Estimates, from a fitted model

For each compound: ML-estimated band gap [eV]; ML-estimated bulk modulus [GPa]; ML-estimated thermal conductivity [W/(m K)]; ML-estimated mean atomic volume [Å³]
LiZn$_{0.75}$Mg$_{0.25}$P is 2.0 61 5.5 16.48
AgVNb$_{2}$O$_{10}$ is 2.0 65 2.06 14.61
Pt0.92Ir0.08As2 is 0.55 208 10.2 17.70
InSb$_{0.64}$P$_{0.36}$ is 0.36 55 5.6 30.8
Cd$_{0.2}$Ga$_{0.8}$Sb$_{0.95}$Te$_{0.05}$ is 0.59 54 6.3 29.4
Ga2Se2.29Te0.71 is 2.0 36.1 1.79 27.1
Bi$_{2}$Te$_{0.07}$Se$_{2.93}$ is 0.39 40.3 1.00 28.5
Sc$_{0.8}$Ga$_{0.2}$N is 1.9 204 6.7 11.07